Estimated by a model fitted to DFT

Cc Cu2GeS3(010) on Pnma GeS(001)
functional: ML-estimated r2SCAN+rVV10
work of interfacial separation: 0.5 J/m2

tetragonal TiH2(101)/cubic CuAu3(110)
functional: ML-estimated r2SCAN+rVV10
work of interfacial separation: 1.99 J/m2